Estimates for ideal, clean interfaces

crystal & method & remark & work of separation [J/m²] \\
\hline
film of Ce(001) on TaN-terminated Ta2N(11−21) (ε-Fe2N type) & estimated r2SCAN+rVV10 & this method has passed no lab check, and failed one on pairs that react & 2.91 \\
orthorhombic YGe(010)/tetragonal Ta2B(001) & estimated r2SCAN+rVV10 & - & 4.01 \\
R-3m Bi(01-12) on I41/amd ScVO4(101) & estimated r2SCAN+rVV10 & this method failed a lab check: work of separation & 0.34 \\
cubic BaF2(111)/tetragonal K2UO4(001) & estimated r2SCAN+rVV10 & - & 0.26 \\
film of Ce(001) on NiSi(111) (MnP type) & estimated r2SCAN+rVV10 & this method has passed no lab check, and failed one on pairs that react & 3.24 \\
cubic LaPb3(110)/orthorhombic YF3(101) & estimated r2SCAN+rVV10 & this method failed a lab check: work of separation & 0.57 \\
cubic LaPt2(100)/rhombohedral CaCN2(01-12) & estimated r2SCAN+rVV10 & this method failed a lab check: work of separation & 1.14 \\
Fdd2 PtF4(100) on P212121 BaSiO3(001) & estimated r2SCAN+rVV10 & - & 0.87 \\
P6/mmm ThIr5(0001) on F-43m YNiSb(110) & estimated r2SCAN+rVV10 & this method failed a lab check: work of separation & 3.68 \\
Cmcm ScSi(001) on Pbcn MgNb2O6(100) & estimated r2SCAN+rVV10 & this method failed a lab check: work of separation & 1.52 \\
Cmce BaSiN2(010) on Pm-3m SrTiO3(110) & estimated r2SCAN+rVV10 & - & 0.6 \\
cubic SiGe(110)/rhombohedral TiNb3O6(10-11) & estimated r2SCAN+rVV10 & - & 1.59 \\
Pm-3m ScPd3(100) on Pnma PtGe(001) & estimated r2SCAN+rVV10 & - & 3.07 \\
tetragonal FeNi(001)/orthorhombic ZrGe(110) & estimated r2SCAN+rVV10 & - & 3.04 \\
cubic Nb(110)/cubic NiSi2(111) & estimated r2SCAN+rVV10 & - & 3.7 \\
orthorhombic NiGe(011)/orthorhombic Co2Si(100) & estimated r2SCAN+rVV10 & - & 3.57 \\